Rough figures, taken from calculations and perturbed at random

monoclinic HfO2, Sr occupying one Hf site paired with W occupying one Hf site at nearest-neighbour distance / approximate HSE06 / ε(-2/-3) above the valence band maximum 5.73 eV